Machine-learning estimates, not calculations

We ran ML-r²SCAN+rVV10 on BP (111)B (F-43m) deposited on RbLaO₂ (0001) (R-3m) and found that its W_sep is 0.63 J m-2.

When YPt₂ (111) (Fd-3m) deposited on Li₂S (111) (Fm-3m) is calculated with ML-r²SCAN+rVV10 (remark: this method failed a lab check: work of separation), the W_sep is 1.19 J m-2.